ML estimates for materials that may not exist (not calculations):

| Compound | Symmetry | Method | Universal anisotropy |
|---|---|---|---|
| orthorhombic Ca7Ge3Zr2 | Cmmm, No. 65 | ML-DFT-r2SCAN | 0.4 |
| tetragonal CsGdNi4 | P4/nbm, No. 125 | ML-r2SCAN+rVV10 | 4 |
| Y4W3Sn | Pmm2 | ML-DFT-r2SCAN | 0.6 |
| NdIr2P2 | P4/nmm | ML-DFT-r2SCAN | 0.08 |